According to ML-DFT (r2SCAN), the Nb–Ta antisite pair in Nb5TaC6 [C2/m] (charge: 0) has a defect formation energy E_form of a closely spaced antisite pair of -0.01 eV.
At the ML-hybrid DFT (HSE06) level, O on P's site in In8As7P [F-43m] (remark: further charges may be stable) shows a (+1/0) level relative to the valence band maximum of 0.53 eV.
According to ML-r²SCAN+rVV10, Sr(001) deposited on MgO(110) (remark: this method failed a lab check) has a work of separation W_sep of 1.42 J/m².
According to ML-r²SCAN with HSE06 band edges, a vacancy on the O sublattice (V_O) in SrO2 [Cmmm] (remark: further charges may be stable) has an acceptor ionization energy (0/−1) of 2.37 eV.
According to ML-DFT (r2SCAN), the (110) facet of PbZr3O8 [I-42m] has a γ_surf of 1.31 J/m².
At the ML-HSE06+D3 level, ZnIn2Te2Se2 [C2] shows an estimated band gap of 1.61 eV.
According to ML-r²SCAN+rVV10, LaAlS2 [I4/mcm] has a ΔHf of -1.77 eV atom⁻¹.
At the ML-r²SCAN+rVV10 and HSE06 level, Ba2TiGeO6 [P-1] shows a static dielectric constant ε0 of 24.0.
According to ML-DFT (PBEsol), the (001) facet of Ti6AlN4 [I4mm] has an electron work function of 3.47 eV.
According to ML-DFT (r2SCAN), Ca2Hf2Ti3Au [P-3m1] has a shear elastic modulus of 31.7 GPa.
According to an ML model of a dielectric-dependent hybrid + SOC, the β-Al1.5Ga0.5O3/β-Al0.75In0.25GaO3 heterojunction grown on β-AlGaO3(010) (remark: this method failed a lab check) has a ΔEv (β-Al1.5Ga0.5O3 relative to β-Al0.75In0.25GaO3) of -0.20 eV.
According to ML-DFT (r2SCAN), a crystalline Ti3Nb gate electrode on amorphous ZrO2 (remark: a learned potential made the glass) has an unrelaxed W_sep of 4.70 J/m².
At the ML-hybrid DFT (HSE06) level, Rb2Cu2TiSe4 [C2/m] shows an estimated band gap of 0.45 eV.
According to ML-r²SCAN+rVV10 with HSE06 band edges, a fluorite CaF2(110)/orthorhombic Cd2GeAs4(100) stack has a ΔEv (CaF2 relative to Cd2GeAs4) of -4.89 eV.
At the ML-DFT (r2SCAN) level, amorphous silicon lanthanum titanium oxynitride (La/(Si+La+Ti) = 0.17, Ti/(Si+La+Ti) = 0.04, N/(N+O) = 0.2) (remark: a learned potential made the glass) shows a formation energy of -2.64 eV atom⁻¹.
According to ML-HSE06 + SOC, the In0.125Al0.25Ga0.625As0.5625Sb0.4375/GaAs heterojunction grown on InP(110) (remark: this method failed a lab check) has a ΔEv (In0.125Al0.25Ga0.625As0.5625Sb0.4375 relative to GaAs) of 0.14 eV.
According to ML-r²SCAN with hybrid band edges, the amorphous Ge0.6Sc0.4O1.8/4H-SiC interface (remark: a learned potential made the glass; this method failed a lab check) has a conduction band discontinuity (Ge0.6Sc0.4O1.8 minus 4H-SiC) of 0.35 eV.
At the ML-r²SCAN with HSE06's shift level, a-Ge0.44As0.32Te0.24 (remark: a learned potential made the glass; this method failed a lab check) shows an estimated band gap energy by the Tauc method of 0.40 eV.
At the ML-DFT (r2SCAN) level, Hf2ZrTe2Se4O24 [C2/m] shows a me* of 1.25 m_e.
At the ML-DD-r²SCANH with spin-orbit coupling level, Rb2Hg3Se4 [Ibam] shows an estimated band gap of 2.52 eV.
At the ML-hybrid DFT (HSE06) level, the (111) facet of Ba2MgWO6 [Fm-3m] (from the bulk band edges) shows an ionization potential of 4.82 eV.
According to ML-DFT (r2SCAN), crystalline Ti3HfN4 on amorphous Al2O3 (remark: a learned potential made the glass; this method failed a lab check) has an effective workfunction Φ_eff of 3.27 eV.
At the ML-DFT (r2SCAN) level, the (100) facet of triclinic Mg2V2O7 shows a r²SCAN adsorption energy of H of -0.71 eV.
According to ML-DFT (r2SCAN), Ta7Mn3C2N5 [Pm-3m] has a K0 of 278 GPa.